Machine-learning estimates, not calculations

compound; functional; remark; work of separation [J/m²]
I41/amd MoB(001) on P-421m BaSe3(001); surrogate r2SCAN+rVV10; this method failed a lab check: work of separation; 1.8